Estimates for ideal, clean interfaces

Ta5Ge3(110) with a CuSe2(010) overlayer / estimated r2SCAN+rVV10 / interfacial work of separation: 3.03 J/m^2
NiO(100) with a TlInSe2(211) overlayer / estimated r2SCAN+rVV10 / interfacial work of separation: 0.75 J/m^2
rhombohedral InSe(0001) with a Cu(100) overlayer / estimated r2SCAN+rVV10 (remark: this method failed a lab check: work of separation) / interfacial work of separation: 0.78 J/m^2
AgI(110) with a CaO(100) overlayer / estimated r2SCAN+rVV10 / interfacial work of separation: 0.33 J/m^2
SrHfO3(010) with a TaN(10-10) [P-6m2] overlayer / estimated r2SCAN+rVV10 (remark: this method failed a lab check: work of separation) / interfacial work of separation: 1.95 J/m^2
orthorhombic BaTiO3(010) with an YScO3(001) overlayer / estimated r2SCAN+rVV10 / interfacial work of separation: 2.76 J/m^2
V5Si3(110) with an In(101) overlayer / estimated r2SCAN+rVV10 / interfacial work of separation: 2.52 J/m^2
InTe(111) with a PtSn(10-11) overlayer / estimated r2SCAN+rVV10 / interfacial work of separation: 1.75 J/m^2
TaB2(10-12) with a ScSi(010) overlayer / estimated r2SCAN+rVV10 / interfacial work of separation: 2.67 J/m^2
Mo3B2(100) with a NiAl(110) overlayer / estimated r2SCAN+rVV10 / interfacial work of separation: 3.73 J/m^2
CsPbCl3(110) with a Ca3WO6(10-1) overlayer / estimated r2SCAN+rVV10 / interfacial work of separation: 1.05 J/m^2
MoSi2(110) with a Mo(110) overlayer / estimated r2SCAN+rVV10 / interfacial work of separation: 4.86 J/m^2
YGe(010) with a LiGa(111) overlayer / estimated r2SCAN+rVV10 / interfacial work of separation: 1.57 J/m^2
La2O2Se(0001) with a VIr3(111) overlayer / estimated r2SCAN+rVV10 (remark: this method failed a lab check: work of separation) / interfacial work of separation: 1.57 J/m^2
PrH2(111) with an Ag(111) overlayer / estimated r2SCAN+rVV10 / interfacial work of separation: 1.41 J/m^2
SiSe2(010) with a GaSb(100) overlayer / estimated r2SCAN+rVV10 / interfacial work of separation: 0.4 J/m^2
Im-3m Nb(110) on Fd-3m LiGa(111) / estimated r2SCAN+rVV10 / interfacial work of separation: 2.14 J/m^2
CuInO2(01-12) with a BaMoO3(100) overlayer / estimated r2SCAN+rVV10 (remark: this method failed a lab check: work of separation) / interfacial work of separation: 1.29 J/m^2
ZrGe2(010) with a NbC(100) overlayer / estimated r2SCAN+rVV10 / interfacial work of separation: 2.04 J/m^2
NdMg2(110) with an Ir(100) overlayer / estimated r2SCAN+rVV10 / interfacial work of separation: 4.27 J/m^2
ZrGeO4(001) with a CaZrO3(001) overlayer / estimated r2SCAN+rVV10 / interfacial work of separation: 1.67 J/m^2
LaTaO4(001) with an ErAs(100) overlayer / estimated r2SCAN+rVV10 (remark: this method failed a lab check: work of separation) / interfacial work of separation: 0.77 J/m^2
Mo3Te4(10-11) with a WB(001) overlayer / estimated r2SCAN+rVV10 / interfacial work of separation: 1.33 J/m^2
Hf2Ge(112) with a Mn2Au(110) overlayer / estimated r2SCAN+rVV10 / interfacial work of separation: 2.93 J/m^2